{"formula": "tetragonal AuCuSiSe3", "sg": "#123", "xc": "ML-DFT-r2SCAN", "electronic contribution to the dielectric constant from r2SCAN": 8.1}
{"formula": "Ca4Os6O19", "sg": "I23", "xc": "ML-r2SCAN, quasi-harmonic to first order", "α_V/3 at 300 K (r2SCAN) [ppm/K]": 5.2}
{"formula": "Pm-3m TbZn(100) on P-3m1 Ge2As2Te5(0001)", "xc": "ML-r2SCAN+rVV10 with HSE06 band edges", "remark": "this method failed a lab check; 4f levels left out", "Schottky barrier Φ_n [eV]": 0.03}
{"formula": "monoclinic ordered Hf0.375Zr0.5Ti0.125O2", "sg": "#8", "xc": "ML-DFT-r2SCAN", "predicted energy gap [eV]": 3.72}
{"formula": "tetragonal MgAg2SiTe4", "sg": "#121", "case": "P substituting for Si (P_Si)", "xc": "ML-DFT-HSE06", "remark": "further charges may be stable", "trap level E_t − E_v (0/-1) [eV]": 1.06}
{"formula": "AgNbxSb1−xO3 (x = 0.5)/KNbxSb1−xO3 (x = 0.5) heterojunction, strained to KTa0.5Nb0.5O3 (001)", "xc": "an ML model of a dielectric-dependent hybrid + SOC", "remark": "this method failed a lab check", "valence-band edge of AgNb0.5Sb0.5O3 above that of KNb0.5Sb0.5O3 [eV]": 0.77}
{"formula": "orthorhombic YF3", "sg": "#62", "case": "F diffusion via vacancies, ion charge: -1, path: the easiest", "xc": "ML-r2SCAN on a learned potential's paths", "E_mig [eV]": 0.17}
{"formula": "Hg7Cd5", "sg": "C2/m", "xc": "ML-DFT-r2SCAN", "predicted energy gap [eV]": 0.00}
{"formula": "β-Al1.5In0.25Ga0.25O3/β-AlGaO3 heterojunction, strained to β-AlGaO3 (010)", "xc": "an ML model of a dielectric-dependent hybrid + SOC", "remark": "this method failed a lab check", "conduction-band edge of β-AlGaO3 above that of β-Al1.5In0.25Ga0.25O3 [eV]": 0.19}
{"formula": "YPt3(100)/RbTbS2(10-14), fit 2", "xc": "ML-r2SCAN+rVV10 with HSE06 band edges", "remark": "this method failed a lab check; 4f levels left out", "Schottky barrier Φ_n [eV]": 1.02}
{"formula": "Sc3Zn5Pt6Au14", "sg": "P4/mmm", "xc": "ML-DFT-r2SCAN", "Drude plasma frequency [eV]": 4.40}
{"formula": "Hf2Al7GaRh10", "sg": "Pm", "xc": "ML-DFT-r2SCAN", "shear elastic modulus [GPa]": 88}
{"formula": "Ca24Mg7HgO32", "sg": "Fmmm", "case": "(111) surface", "xc": "ML-r2SCAN+rVV10", "ionization potential [eV]": 4.03}
{"formula": "YB6(110) on top of BaGeO3(001)", "xc": "ML-r2SCAN+rVV10", "remark": "this method failed a lab check", "W_sep [J m⁻²]": 1.28}
{"formula": "CaSnP2", "sg": "P21/c", "xc": "ML-DFT-r2SCAN", "enthalpy of formation [eV atom⁻¹]": -0.65}
{"formula": "La2RhSi3", "sg": "Fddd", "case": "neutral La vacancy, La-rich", "xc": "ML-r2SCAN+rVV10", "defect formation enthalpy ΔH_f [eV]": 5.18}
{"formula": "GaAs1−xSbx (x = 0.25)/In0.1875Al0.375Ga0.4375P heterojunction, strained to GaAs (110)", "xc": "ML-HSE06 + SOC", "remark": "this method failed a lab check", "valence-band edge of GaAs0.75Sb0.25 above that of In0.1875Al0.375Ga0.4375P [eV]": 1.01}
{"formula": "triclinic B27As26N", "sg": "#1", "case": "N-site vacancy (V_N), in the growth that favours it most", "xc": "ML-r2SCAN with HSE06 band edges", "remark": "further charges may be stable", "defect formation enthalpy with the Fermi energy at midgap [eV]": 2.65}
{"formula": "AlAs/HgxCd1−xSe (x = 0.0625) heterojunction, strained to InP (001)", "xc": "ML-HSE06 + SOC", "remark": "this method failed a lab check", "valence-band edge of AlAs above that of Hg0.0625Cd0.9375Se [eV]": 0.36}
{"formula": "amorphous SiAlTiOxNy (Si:Al:Ti = 54:36:10, O:N = 63:37)", "xc": "ML-DFT-r2SCAN", "remark": "a learned potential made the glass", "predicted E_g (with band tails) [eV]": 2.09}
{"formula": "amorphous Zr0.59Si0.27Y0.09La0.05O1.93", "xc": "ML-r2SCAN+rVV10", "remark": "a learned potential made the glass", "E [GPa]": 111}
{"formula": "cubic VCu3S4", "sg": "#215", "case": "Mg substituting for Cu (Mg_Cu)", "xc": "ML-r2SCAN with HSE06 band edges", "remark": "further charges may be stable", "trap level E_t − E_v (+1/0) [eV]": 0.91}
{"formula": "monoclinic V2Ti5CeN7(110) surface", "sg": "#8", "xc": "ML-DFT-r2SCAN", "energy of adsorption of CH3 (r²SCAN meta-GGA) [eV]": -0.27}
{"formula": "amorphous Co0.56B0.18Te0.26", "xc": "ML-DFT-r2SCAN", "remark": "a learned potential made the glass", "ΔE_form [eV atom⁻¹]": 0.09}